## BeDyGe(001) surface (space group P4/nmm)
ML-RPBE results
adsorption energy of OH by RPBE: -1.73 eV

## CaO₈Ti₂W (space group C2/m), neutral O vacancy (V_O), O-rich growth conditions
ML-r²SCAN+rVV10 results
formation energy: 4.84 eV

## amorphous B70Y30 oxide
ML-r2SCAN results
remark: a learned potential made the glass
static dielectric constant: 8.4

## H₇Sm₆Tl₂ (space group P2₁/c)
ML-r2SCAN results
bulk modulus: 63 GPa

## Ge₃InV₁₂ (space group Pmmm)
ML-r2SCAN results
plasma frequency: 2.09 eV

## FLi₃O₅SSm(101) surface (space group P2₁), from the bulk band edges
ML-r2SCAN results
remark: 4f levels left out
ionization energy: 5.37 eV

## amorphous Hf–Zr–Nb–Al–O (14.3 at.% Hf, 11.6 at.% Zr, 4 at.% Nb, 3.3 at.% Al and 66.8 at.% O)
ML-r²SCAN+rVV10 results
remark: a learned potential made the glass
density: 6.96 g/cm³

## Ti₂C(100) [Fd3̄m] on a HfZrO₄(110) [P1̄] [baddeleyite (110)] substrate
ML-r²SCAN+rVV10 with HSE06 band edges results
remark: this method failed a lab check
electron barrier: 1.10 eV

## Mg(H₂PO₃)₂·H₂O(110) surface (space group P1̄), from the bulk band edges
ML-HSE06 results
ionization energy: 8.64 eV

## Sc4Mn2RhCu (space group R-3m)
ML-r2SCAN results
estimated band gap: 0.00 eV

## Pm-3m YB6(111) on Fm-3m CaO(100)
ML-r²SCAN+rVV10 with HSE06 band edges results
remark: this method failed a lab check
electron barrier: 1.73 eV

## Au₁₂Be₆Pt₉Sr₆W₂ (space group P1̄)
ML-r2SCAN results
bulk modulus: 112 GPa

## amorphous GeSbTeS (atomic ratio Ge:Sb:Te:S = 12:15:47:26)
an ML model of a learned potential results
density: 4.86 g/cm³

## Ca2Ag3GaGe4 (space group P3)
ML-r2SCAN results
estimated band gap: 0.00 eV

## TaW2C (space group P4/nmm), (001) surface
an ML model of the study of adsorption in HSE06+D4 (starting from r²SCAN's structures) results
adsorption energy of CO by HSE06+D4: -1.03 eV

## CsGeRbS₂Se (space group C2/m)
ML-r²SCAN+rVV10 results
electron effective mass: 1.20 electron masses

## Al₂AsGaN₂ (space group P1)
ML-r²SCAN+rVV10 results
mean lattice thermal conductivity with one isotope of each element at 300 K by the Boltzmann equation in r2SCAN: 63 W/(m K)

## PtS₄Sn (space group C2/m)
ML-r²SCAN+rVV10 results
estimated band gap: 1.30 eV

## Zn(SbH₃)CO₃ (space group Pna2₁)
ML-r²SCAN and r²SCAN+rVV10 results
static dielectric constant: 5.59

## amorphous Te–Mg–O–N (22.6 at.% Te, 17.1 at.% Mg, 56 at.% O and 4.2 at.% N)
ML-r2SCAN results
remark: a learned potential made the glass
formation energy: -1.90 eV/atom

## amorphous CoZrTaB (atomic ratio Co:Zr:Ta:B = 46:26:20:8)
ML-r2SCAN results
remark: a learned potential made the glass; the modulus is about 15% above a fully relaxed glass's
Young's modulus: 123 GPa

## BiSc₁₄Si₂₁Y₂₁ (space group C2)
ML-r²SCAN+rVV10 results
estimated band gap: 0.00 eV

## TiZr3N2 (space group I-4m2), (001) surface
ML-r2SCAN results
surface energy: 1.94 J/m²

## KMgSb (space group P4/nmm), Mg vacancy (V_Mg)
ML-HSE06 results
remark: further charges may be stable
transition level above valence band (0/-1): 0.23 eV

## a-ZrO₂/crystalline TiWC₂ interface
ML-r2SCAN results
remark: a learned potential made the glass; this method failed a lab check
effective work function: 4.11 eV

## BaMg₂As₂(101̄1) [P3̄m1]/SrTiO₃(100) [Pm3̄m] heterojunction
ML-r²SCAN+rVV10 with HSE06 band edges results
valence offset (film less substrate): 2.93 eV

## CoTc₂TiV₂ (space group Pmma), neutral Ti vacancy (Vac_Ti), Ti-rich growth conditions
ML-r2SCAN results
formation energy: 3.68 eV

## CFe₂RuZn(111) surface (space group P4/mmm)
ML-r2SCAN results
work function: 4.97 eV

## Ag3In5 (space group Cmmm), (221) surface
ML-r2SCAN results
work function: 4.12 eV

## In₃O₆Sc (space group Ia3̄), O vacancy diffusion, ion charge: -2, path: the easiest
ML-HSE06 on a learned potential's paths results
migration barrier: 0.88 eV

## Bi₄F₁₀O₂ (space group P1̄)
ML-r²SCAN+rVV10 results
shear modulus: 29.8 GPa

## In(110) [I4/mmm] on a SnO₂(101) [P4₂/mnm] substrate, fit 2
ML-r²SCAN+rVV10 with HSE06 band edges results
remark: this method failed a lab check
electron barrier: -0.17 eV